Estimated by a model fitted to DFT

| Formula | Symmetry | Case | Theory | Result |
|---|---|---|---|---|
| monoclinic HfO2 | - | complex of carbon in place of one hafnium atom and an extra, interstitial lithium atom | ML-HSE06 | binding energy of the complex formed via C_Hf(+3) + Li_i(+1) → C_Hf–Li_i(+4) 0.55 eV |
| ZnTe | F-43m | O hopping via vacancies, zinc-blende, on Te's site, paired with a vacancy of Te, charge 0 | surrogate r2SCAN | activation energy for migration 2.02 eV |
| CuAu-type InGaAs2 | - | interstitial As next to interstitial Mn, an ordered alloy | surrogate HSE06 | reaction energy gain for As_i(+1) + Mn_i(+1) → As_i–Mn_i(+2) 0.41 eV |
| 4H-SiC | P63mc, #186 | silicon-vacancy-assisted migration of silicon-site vanadium, 2- charge state | ML-HSE06 | migration barrier 3.82 eV |